# Predictions of a model fitted to DFT for known or invented materials (not first-principles results)

compound & symmetry & system & theory & remark & result \\
\hline
Cu$_{23}$O$_{12}$ & P-1 & - & ML-r2SCAN & - & plasma frequency 0.94 eV \\
BaZrN$_{2}$(001)/ScAl$_{3}$N$_{4}$(010) [wurtzite (11-20)] stack, coincidence cell 2 & - & - & ML-r²SCAN+rVV10 with HSE06 band edges & - & valence offset (film less substrate) 0.85 eV \\
Be$_{3}$Co electrode on amorphous SiO$_{2}$ & - & - & ML-r2SCAN & a learned potential made the glass; this method failed a lab check & effective work function 3.83 eV \\
NpNi$_{2}$Se$_{3}$ & P-3m1 & - & ML-HSE06 & - & estimated band gap 0.05 eV \\
Ra$_{2}$AmIrO$_{6}$(100) & Fm-3m & - & ML-r2SCAN & - & work function 2.44 eV \\
monolayer MoSe2 on TaS2 & - & - & ML-r²SCAN+rVV10 & - & unrelaxed work of separation 0.35 J/m² \\
Bi(0001)/ML ZrSe$_{2}$ contact & - & - & ML-r²SCAN+rVV10 & - & unrelaxed work of separation 0.33 J/m² \\
TiSe(10-10)/hexagonal CdS(11-20) interface & - & - & ML-r²SCAN+rVV10 & this method failed a lab check & work of separation 0.61 J/m² \\
amorphous Si69La19Al12 oxide & - & - & ML-r2SCAN & a learned potential made the glass & estimated gap with tail states 4.44 eV \\
Pt(111)/Cu$_{2}$CdGeTe$_{4}$(110) interface & - & - & ML-r²SCAN+rVV10 & this method failed a lab check & work of separation 2.04 J/m² \\
MgIn$_{2}$Sn & P-6m2 & - & ML-r2SCAN & - & shear modulus 8.2 GPa \\
Ta-Mo-Si metallic glass (34 at.% Mo and 26 at.% Si, balance Ta) & - & - & ML-r2SCAN & a learned potential made the glass; the modulus is about 15% above a fully relaxed glass's & Young's modulus 194 GPa \\
WPt$_{12}$Sn$_{3}$ & P6/mmm & - & ML-r2SCAN & - & shear modulus 64 GPa \\
Li$_{2}$CdBr$_{4}$ & Cmmm & vacant Li site (Va$_{\mathrm{Li}}$), growth conditions giving the lowest defect formation energy & ML-r²SCAN with HSE06 band edges & further charges may be stable & formation energy with Fermi level in mid gap 0.42 eV \\
ω-hafnium metal & - & dilute Zn solute & ML-r2SCAN & - & heat of solution from its element 0.07 eV \\
amorphous Si84Al16 oxide & - & - & ML-r2SCAN & a learned potential made the glass & static dielectric constant 4.15 \\
BaCaSrAsP & P-1 & - & ML-r²SCAN+rVV10 & without LO-TO splitting & top optical phonon 273 cm-1 \\
SrMg$_{3}$ZrN$_{4}$ & P2$_{1}$/c & evaluated at temperature T = 300 K & ML-r2SCAN & - & isotopically pure lattice thermal conductivity 4.9 W/(m K) \\
a-Se-Ga-S (29 at.% Ga and 19 at.% S, balance Se) & - & - & ML-r²SCAN with HSE06's shift & a learned potential made the glass; this method failed a lab check & estimated Tauc gap 1.57 eV \\
Pt$_{2}$Si(100)/Ba$_{3}$P$_{14}$(011) stack & - & - & ML-r²SCAN+rVV10 with HSE06 band edges & this method failed a lab check & electron barrier 0.99 eV \\
Rb$_{3}$Ce$_{2}$AgSn$_{2}$O$_{9}$ & R-3m & - & ML-r2SCAN & - & bulk modulus 91 GPa \\
Ag(111)/SnO$_{2}$(100) (rutile structure) interface & - & - & ML-r²SCAN+rVV10 with HSE06 band edges & - & electron barrier -0.56 eV \\
Co$_{2}$Si(100)/TaC(100) interface & - & - & ML-r²SCAN+rVV10 & this method failed a lab check & work of separation 4.30 J/m² \\
Cu$_{2}$C$_{6}$N$_{5}$H$_{4}$Br & Cc & vacant Br site (Va$_{\mathrm{Br}}$) & ML-DD-RSH-CAM & further charges may be stable & transition level above valence band (0/-1) 3.04 eV \\